ML-r2SCAN with HSE06 band edges predicts that a Cl substitutional on F in Rb2PdF6 [Fm-3m] (remark: further charges may be stable) has an ε(1+/0) − Ev of 1.0 eV.